Approximate values: calculated results with some random noise added.

Note that the approximate hybrid DFT (HSE06) metastable (0/-1) acceptor level below the conduction band for a sulfur–indium defect pair (S_{O}–In_{Hf}) in m-HfO₂ (remark: a level of In_Hf–S_O may be missing) is about 3.86 eV.
For reference, the approximate hybrid DFT (HSE06) metastable (+4/+3) transition level below the conduction band for Ga on P's site in zinc-blende InP (F-43m) is 1.3 eV.
Using approximate hybrid DFT (HSE06), we find that the metastable (-1/-2) double acceptor level below the conduction band for a nitrogen–tin defect pair (Nᵢ–Sn_{Hf}) in m-HfO₂ is 0.86 eV.
If approximate hybrid DFT (HSE06) is used for a nitrogen–magnesium defect pair (N_{O}–Mg_{Zn}) in InGaZnO₄ (P2/m, monoclinic, chemically ordered alloy), the resulting metastable (+2/+1) double donor level below the conduction band is 1.7 eV.
This section concerns a strontium–nitrogen defect pair (Sr_{Zr}–N_{O}) in baddeleyite (ZrO₂), whose metastable (-2/-3) triple acceptor level below the conduction band in approximate hybrid DFT (HSE06) is 3.19 eV.
Next is carbon replacing lanthanum in hexagonal La₂O₃ (P-3m1, trigonal) (remark: C_La can rearrange into a lower defect), where approximate hybrid DFT (HSE06) puts the metastable donor ionization energy (+1/0) at 0.4 eV.
As for an oxygen interstitial in corundum (Al₂O₃), the metastable (0/-1) acceptor level below the conduction band with approximate hybrid DFT (HSE06) comes out at about 3.6 eV.
Estimated metastable (0/-1) acceptor level below the conduction band for a scandium–germanium defect pair (Sc_{Al}–Ge_{Al}) in wurtzite AlN (approximate hybrid DFT (HSE06)): 1.18 eV.
Entry for an oxygen–carbon defect pair (Oᵢ–C_{Al}) in alpha-Al₂O₃ (R-3c, rhombohedral): approximate hybrid DFT (HSE06) metastable donor ionization energy (+1/0) = about 4.74 eV.
The approximate hybrid DFT (HSE06) functional places the metastable (-1/-2) double acceptor level below the conduction band for an yttrium–yttrium defect pair (Y_{Zr}–Y_{Zr}) in monoclinic ZrO₂ at about 4.63 eV.
What does approximate hybrid DFT (HSE06) give for the metastable (+2/+1) double donor level below the conduction band of C on O's site next to Hf on Zr's site in monoclinic ZrO2 (P21/c)? 2.29 eV.
The predicted metastable (+7/+6) transition level below the conduction band for a titanium–carbon defect pair (Ti_{Al}–C_{O}) in α-Al₂O₃ (R-3c, rhombohedral) (remark: C_O–Ti_Al(+7) may not be converged; the host may rearrange around C_O–Ti_Al(+7)), using approximate hybrid DFT (HSE06), is about 7.4 eV.
The table lists the approximate hybrid DFT (HSE06) metastable (-2/-3) triple acceptor level below the conduction band for a strontium–carbon defect pair (Sr_{Zr}–C_{O}) in monoclinic ZrO₂ as about 1.2 eV.
